Neural-network predictions for materials that may not exist

According to ML-r²SCAN, amorphous Si57Al26Ta17 oxynitride with 38% N (remark: a learned potential made the glass) has a formation energy per atom (ΔE_f) of -2.2 eV/atom.
At the ML-r²SCAN level, amorphous W₀.₅₇Sr₀.₂₉Mg₀.₁₄O₂.₁₄ (remark: a learned potential made the glass) shows a static dielectric constant ε_0 of 10.
According to ML-r²SCAN, Sr₃FeO₇P [Cm] has an average linear thermal expansivity at room temperature of 12 ppm/K.
At the ML-r2SCAN with HSE06 band edges level, BP (110) with a Mg₂La overlayer (remark: this method failed a lab check) shows an E_c − E_F at the interface of 1.4 eV.